According to ML-HSE, PbGa2O4 (P-4m2, tetragonal) has a refractive index of 1.9.
According to ML-HSE, Ca3C3Te (P-6m2, hexagonal) has a refractive index of 2.3.
According to ML-HSE, SrZr2Ti2O9 (P-1, triclinic) has a refractive index of 2.0.
According to ML-HSE, La3Mg3Zn6AgN6O9 (C2/m, monoclinic) has a refractive index of 2.2.
At the ML-HSE06+D3, of the electrons alone, at long wavelengths level, CaBTe2 (I-42d) shows a refractive index of 2.7.
At the ML-r2SCAN+U and HSE06 level, NaMnPO4 (P21/c) shows a refractive index of 1.58.
At the ML-HSE level, CsBrF4 (Immm) shows a refractive index of 1.53.
According to ML-r2SCAN, of the electrons alone, at long wavelengths, Ba2SrCaSb2O (Immm, orthorhombic) has a refractive index of 2.8.
According to ML-HSE, MgMnB2O5 (P-1, triclinic) has a refractive index of 1.7.
At the ML-r²SCAN level, Cs3RbSc2S5 (C2/c, monoclinic) shows a refractive index of 1.9.
According to ML-r²SCAN, LaMg2TaO6 (P21, monoclinic) has a refractive index of 2.0.
At the ML-HSE level, La2Te3O12 (P-3m1) shows a refractive index of 1.8.